Estimates for ideal, clean interfaces

Task: estimate the ML-estimated r²SCAN+rVV10 result for Fm-3m Co2FeAl(110) on Fm-3m Cu(100).
Answer: W_sep 3.5 J m⁻²

Task: estimate the ML-estimated r²SCAN+rVV10 result for LiOH (001) covered by Mo3Ge (100) (remark: this method failed a lab check: work of separation).
Answer: W_sep 0.9 J m⁻²

Task: estimate the ML-estimated r²SCAN+rVV10 result for In (101) on rock salt-type CaO (110) (remark: this method failed a lab check: a work of adhesion's change between two substrates).
Answer: W_sep 1.2 J m⁻²

Q: What does ML-estimated r²SCAN+rVV10 give for Hf (0001) on β-YF3-type YF3 (111) (remark: this method failed a lab check: a work of adhesion's change between two substrates)?
A: The W_sep is 1.3 J m⁻².

Task: estimate the ML-estimated r²SCAN+rVV10 result for Na (110) on C40-type NbSi2 (0001) (remark: this method has passed no lab check, and failed one on pairs that react).
Answer: W_sep 1.2 J m⁻²

Task: estimate the ML-estimated r²SCAN+rVV10 result for InS (101) covered by Pt (111) (remark: this method failed a lab check: work of separation).
Answer: W_sep 1.8 J m⁻²

Task: estimate the ML-estimated r²SCAN+rVV10 result for Y5Ge3 (0001) covered by Ta2C (0001).
Answer: W_sep 3.4 J m⁻²

Q: What does ML-estimated r²SCAN+rVV10 give for Cu15Si4 (110) covered by Co2B (101)?
A: The W_sep is 3.8 J m⁻².

Q: What does ML-estimated r²SCAN+rVV10 give for hexagonal NbN (10-10) covered by AuZn (100)?
A: The W_sep is 1.9 J m⁻².

Q: What does ML-estimated r²SCAN+rVV10 give for P4/mmm TiAl(001) on Fd-3m Si(111) (remark: this method failed a lab check: work of separation)?
A: The W_sep is 4 J m⁻².

Task: estimate the ML-estimated r²SCAN+rVV10 result for Sc2C (01-11) covered by Nb2AlC (0001).
Answer: W_sep 3.5 J m⁻²

Q: What does ML-estimated r²SCAN+rVV10 give for SrO2 (001) covered by Cu (111) (remark: this method failed a lab check: work of separation)?
A: The W_sep is 0.8 J m⁻².

Q: What does ML-estimated r²SCAN+rVV10 give for Fe (110) on rutile-type MgF2 (101) (remark: this method failed a lab check: a work of adhesion's change between two substrates)?
A: The W_sep is 1 J m⁻².

Task: estimate the ML-estimated r²SCAN+rVV10 result for trigonal GeO2 (10-11) covered by SiTe2 (10-10) (remark: this method failed a lab check: work of separation).
Answer: W_sep 1 J m⁻²

Q: What does ML-estimated r²SCAN+rVV10 give for Pm-3n V3Ge(111) on Im-3m W(110)?
A: The W_sep is 5 J m⁻².

Task: estimate the ML-estimated r²SCAN+rVV10 result for PtSn (10-10) covered by PaAs2 (001).
Answer: W_sep 1.1 J m⁻²

Task: estimate the ML-estimated r²SCAN+rVV10 result for Re (0001) on Ta-terminated TaN (0001) (ε-TaN type) (remark: this method has passed no lab check, and failed one on pairs that react).
Answer: W_sep 6 J m⁻²

Q: What does ML-estimated r²SCAN+rVV10 give for BaAg5 (0001) covered by Ni3C (01-12)?
A: The W_sep is 2.6 J m⁻².

Task: estimate the ML-estimated r²SCAN+rVV10 result for Al5C3N (0001) covered by Bi (0001) (remark: this method failed a lab check: work of separation).
Answer: W_sep 0.4 J m⁻²

Task: estimate the ML-estimated r²SCAN+rVV10 result for Fm-3m Co2FeAl(110) on Pnma SrNbO3(100).
Answer: W_sep 2.8 J m⁻²

Task: estimate the ML-estimated r²SCAN+rVV10 result for rhombohedral MoS2 (0001) covered by Ta2N (10-10) (remark: this method failed a lab check: work of separation).
Answer: W_sep 1.4 J m⁻²

Task: estimate the ML-estimated r²SCAN+rVV10 result for La4Ti3O12 (10-14) covered by Sr4As2O (001).
Answer: W_sep 1 J m⁻²

Task: estimate the ML-estimated r²SCAN+rVV10 result for BaSe3 (101) covered by LaCu2 (0001) (remark: this method failed a lab check: work of separation).
Answer: W_sep 3.3 J m⁻²

Task: estimate the ML-estimated r²SCAN+rVV10 result for SmRh (110) covered by Nb3Si (100).
Answer: W_sep 3.1 J m⁻²